Estimated by a model fitted to DFT

Calculations on the C_B-K_i complex in zinc-blende BN with estimated HSE06 yield a binding energy (positive if they attract) (C_B(-1) + K_i(+1) → C_B–K_i(0)) of 1.95 eV.
With ML-predicted HSE06, we obtain for the nearest-neighbour configuration of Ru on the C sublattice and an extra Co atom between lattice sites in diamond a pair binding energy at total charge +3 of -1.53 eV.